Surrogate-model predictions

Task: estimate the ML-r2SCAN result for the -2 state of mobile interstitial S in Sc2O3 in Ia-3 (bixbyite).
Answer: activation energy for migration 1.87 eV

Q: What does estimated r2SCAN give for substitutional Te on the O sublattice diffusing with a O vacancy carrying total charge 0 in HfO2 in P21/c (monoclinic)?
A: The migration barrier is 3.24 eV.

Q: What does surrogate HSE06 give for substitutional Sn adjacent to substitutional vanadium in germanium (Ge)?
A: The E_bind (neutral defects, energy released on pairing) is 0.17 eV.

Task: estimate the surrogate HSE06 result for N at a site normally held by O next to a single Fe atom replacing Al in corundum (Al2O3) (remark: shallow levels aren't counted).
Answer: transition level above valence band (-1/-2) 5.24 eV

Task: estimate the ML-estimated HSE06 result for the W_Ga-Zr_Ga pair in zinc-blende GaAs in F-43m (remark: shallow levels aren't counted).
Answer: location of ε(+3/+2) above the valence band edge 0.05 eV

Q: What does ML-predicted HSE06 give for a single Be atom replacing Ga immediately neighbouring the Sb-on-Ga substitution in monoclinic Ga2O3?
A: The pair binding energy at total charge +2 is 0.25 eV.

Q: What does ML-estimated HSE06 give for F on N's site next to La on B's site in BN in F-43m?
A: The reaction energy gain for F_N(-1) + La_B(0) → F_N–La_B(-1) is 3.04 eV.

Task: estimate the surrogate HSE06 result for a vacant N site beside Sc in place of one Si atom in β-Si3N4 (remark: shallow levels aren't counted).
Answer: ε(-1/-2) above the valence band maximum 3.85 eV

Task: estimate the ML-estimated r2SCAN result for Zr migration by the vacancy mechanism in YOF in R-3m (rhombohedral, on Y's site, paired with a vacancy of Y, charge -2).
Answer: long-range migration barrier 3.27 eV

Task: estimate the ML-predicted HSE06 result for B on Ga's site next to Ni on Ga's site in wurtzite GaN (remark: shallow levels aren't counted).
Answer: transition level above valence band (+1/0) 0.29 eV

Q: What does ML-estimated HSE06 give for a nearest-neighbor pair of an oxygen interstitial and a Na_In substitution in bixbyite In2O3 (remark: shallow levels aren't counted)?
A: The location of ε(0/-1) above the valence band edge is 1.65 eV.

Task: estimate the surrogate HSE06 result for the first-neighbour pair formed by Ti on the Cd sublattice and the C-on-Cd substitution in zinc-blende CdTe in F-43m.
Answer: binding energy (positive if they attract) (C_Cd(+2) + Ti_Cd(+1) → C_Cd–Ti_Cd(+3)) -0.18 eV

Task: estimate the estimated HSE06 result for the As_In-Cu_i pair in zinc-blende InP (remark: shallow levels aren't counted).
Answer: location of ε(+2/+1) above the valence band edge 0.24 eV

Task: estimate the ML-predicted HSE06 result for one Cr atom in an interstitial position as a nearest neighbour of an interstitial O atom in 4H-SiC (remark: shallow levels aren't counted).
Answer: location of ε(0/-1) above the valence band edge 2.37 eV

Q: What does ML-estimated r2SCAN give for Pd_i^+2 in SiO2 in P3221 (α-quartz)?
A: The rate-limiting migration barrier is 0.52 eV.

Task: estimate the ML-estimated HSE06 result for the +4 state of Te_i in TiO2 (rutile).
Answer: diffusion barrier 1.76 eV

Q: What does estimated HSE06 give for Li on Zn's site next to interstitial O in zinc-blende ZnS in F-43m (remark: shallow levels aren't counted)?
A: The -1/-3 thermodynamic level (from VBM) is 2.55 eV.

Q: What does surrogate HSE06 give for nickel at a molybdenum site beside an iodine atom occupying a sulfur site in bulk 2H-MoS2 (remark: shallow levels aren't counted)?
A: The ε(0/-1) referenced to the valence band edge is 0.59 eV.

Task: estimate the surrogate HSE06 result for a complex of Al at a Zr site and an O interstitial in monoclinic ZrO2.
Answer: fixed-charge binding energy (q = -1) 0.55 eV

Task: estimate the estimated HSE06 result for a complex of Li in place of one Ge atom and a V_O vacancy in quartz-type GeO2 (remark: shallow levels aren't counted).
Answer: (-2/-3) level measured from the valence band maximum 4.7 eV

Q: What does surrogate HSE06 give for Ca occupying one Al site and the W_La substitutional defect on neighbouring sites in rhombohedral LaAlO3 in R-3c?
A: The fixed-charge binding energy for Ca_Al(0) + W_La(+3) → Ca_Al–W_La(+3) is 0.55 eV.

Task: estimate the ML-predicted r2SCAN result for interstitially diffusing Br carrying total charge -1 in Si (diamond-cubic).
Answer: hopping barrier for long-range diffusion 1.14 eV

Task: estimate the surrogate HSE06 result for a complex of Si at a La site and a Cr_i interstitial in hexagonal La2O3 in P-3m1 (remark: shallow levels aren't counted).
Answer: thermodynamic +1/-1 level above the valence band 4.42 eV

Q: What does estimated HSE06 give for a vacancy of Zn next to interstitial C in wurtzite ZnO?
A: The binding energy with the Fermi level at mid-gap is 4.2 eV.

Q: What does ML-HSE06 give for a nearest-neighbor pair of a vacancy on the Be site and a Nb atom occupying a Be site in wurtzite BeO in P63mc?
A: The stabilization energy of the pair in Nb_Be(+3) + v_Be(-2) → Nb_Be–v_Be(+1) is 3.99 eV.

Q: What does estimated HSE06 give for a nearest-neighbor pair of an extra, interstitial Be atom and a Cd atom occupying a Ti site in tetragonal SrTiO3?
A: The binding energy (attraction positive) for Cd_Ti(0) + Be_i(+2) → Cd_Ti–Be_i(+2) is 0.18 eV.

Task: estimate the ML-estimated HSE06 result for the Fe_i defect in the first coordination shell of Ti on the B sublattice in zinc-blende BAs.
Answer: neutral-state association energy 0.51 eV

Q: What does ML-HSE06 give for As migration by the interstitial mechanism in WSe2 in P63/mmc (bulk 2H, charge +1)?
A: The energy barrier for diffusion (excluding formation) is 0.96 eV.

Task: estimate the surrogate HSE06 result for a nearest-neighbor pair of S on the O site and a F atom occupying an O site in bixbyite Y2O3 (remark: shallow levels aren't counted).
Answer: E_C − ε(+1/-1) 0.66 eV

Task: estimate the estimated HSE06 result for a single Fe interstitial paired with Cu on the Ce sublattice at nearest-neighbour distance in fluorite CeO2 (remark: shallow levels aren't counted).
Answer: transition level for +4/+3 relative to the VBM 0.19 eV